Surrogate-model predictions

Formula  Theory  Remark  Work of separation [J m⁻²]
V-terminated SrVO3 (001)–Ca (111) interface  ML-predicted r2SCAN+rVV10  this method has passed no lab check, and failed one on pairs that react  2.66
Ti-terminated Ti2SC (0001)–Mg (0001) interface  ML-predicted r2SCAN+rVV10  this method has passed no lab check, and failed one on pairs that react  2.58
I4/mmm Ba2ZrS4(110) on F-43m ZnS(110)  ML-predicted r2SCAN+rVV10  -  0.48
tetragonal FePt (100)/tetragonal TiAl (101) stack  ML-predicted r2SCAN+rVV10  -  4.45
P213 PtAl(110) on Pna21 MgGeN2(100)  ML-predicted r2SCAN+rVV10  this method failed a lab check: work of separation  2.28
P63/mmc Zr3Al3C5(0001) on P4/mmm NbIr(100)  ML-predicted r2SCAN+rVV10  -  4.26
Fd-3m ScNi2(110) on I4/mcm Pt3Ge(112)  ML-predicted r2SCAN+rVV10  -  4.43
orthorhombic W2C (101)/tetragonal PdSe (100) stack  ML-predicted r2SCAN+rVV10  this method failed a lab check: work of separation  3.48
hexagonal TaB2 (0001)/orthorhombic Mo2C (010) stack  ML-predicted r2SCAN+rVV10  -  5.37
rhombohedral BiAlO3 (11-20)/orthorhombic Si2N2O (110) stack  ML-predicted r2SCAN+rVV10  -  2.05
Al3Sc(111) on B-ended ReB2(0001) (rhenium diboride structure)  ML-predicted r2SCAN+rVV10  this method has passed no lab check, and failed one on pairs that react  2.51
tetragonal Hf3Si2 (110)/orthorhombic Sr2Nb2O7 (010) stack  ML-predicted r2SCAN+rVV10  this method failed a lab check: work of separation  2.17
L12 ScRh3 (110)/bcc V (110) stack  ML-predicted r2SCAN+rVV10  -  5.36
rhombohedral BiFeO3 (11-20)/chalcopyrite CaGeN2 (001) stack  ML-predicted r2SCAN+rVV10  -  2.62
ZrSi2-type HfGe2 (010)/cubic GaP (110) stack  ML-predicted r2SCAN+rVV10  this method failed a lab check: work of separation  1.87
I4/mcm Ta2Ni(110) on Pm-3m ThRh3(100)  ML-predicted r2SCAN+rVV10  -  5.97
orthorhombic Ru2Si (010)/rhombohedral RbHoSe2 (10-14) stack  ML-predicted r2SCAN+rVV10  this method failed a lab check: work of separation  1.25
scheelite CaWO4 (001)/α-B6O (01-12) stack  ML-predicted r2SCAN+rVV10  -  2.33
P-3m1 HfS2(0001) on R3m MoS2(0001)  ML-predicted r2SCAN+rVV10  -  0.28
fcc Cu (110)/trigonal Ti6O (10-10) stack  ML-predicted r2SCAN+rVV10  -  4.35
rhombohedral Pt3Te4 (0001)/hexagonal Zr5Ge3 (0001) stack  ML-predicted r2SCAN+rVV10  -  1.96
P-3m1 Er2O2Se(01-11) on I4/mmm Ca4P2O(110)  ML-predicted r2SCAN+rVV10  -  0.66
Fm-3m Rh(100) on Cmcm CrB(111)  ML-predicted r2SCAN+rVV10  -  5.12
orthorhombic Cr3C2 (001)/fcc Pt (110) stack  ML-predicted r2SCAN+rVV10  -  5.11